Learned estimates of DFT results for possibly hypothetical materials (not first-principles results):

At the ML-r2SCAN meta-GGA level, the (100) surface of CaHfO3 [Pnma] shows an adsorption energy of NH3 by r2SCAN of -1.16 eV.
At the ML-r2SCAN meta-GGA level, In₄Pt₂Gd₅(211) [Pbam, no. 55] shows a surface energy of 1.09 J/m2.
According to ML-r2SCAN meta-GGA, a-Si₂₂.₁La₁₀.₃Al₃.₂O₆₄.₄ (remark: a learned potential made the glass) has a static dielectric constant of 9.5.
At the ML-r2SCAN+rVV10 with HSE06 band edges level, an In(001) contact to ML WSSe (Se side down) (remark: this method failed a lab check) shows an electron barrier of 0.84 eV.
At the ML model of the study of adsorption in HSE06+D4 (starting from r2SCAN's structures) level, the (110) surface of Ti4Ni4Si7 [I4/mmm] shows an adsorption energy of H by HSE06+D4 of -0.99 eV.
At the ML-r2SCAN meta-GGA level, Cr₄N₅ [P6₃/mmc, no. 194] shows an estimated band gap of 0.00 eV.
According to ML-HSE06 + SOC, the GaAs/SiGe (31.25% Ge) heterojunction, coherently strained to (001)-oriented GaAs (remark: this method failed a lab check) has an electron barrier from the first layer into the second of -0.39 eV.
According to ML-r2SCAN meta-GGA, the (114) surface of MnAg3Pt4 [Immm] has a work function of 4.87 eV.
According to ML-r2SCAN+U+rVV10, cobalt metastannate(20-1) [C2/m, no. 12] has an ionization energy of 6.01 eV.
According to ML-r2SCAN+rVV10, Cs₂Te₂S(10-1) [P2₁, no. 4] has a surface energy of 0.25 J/m2.
At the ML-r2SCAN meta-GGA level, the (010) surface of MgCuSn3 [Cmmm] shows a work function of 4.26 eV.
At the ML-r2SCAN meta-GGA level, Mg₂CaS₃ [P-3m1, no. 164] shows a static permittivity of 13.4.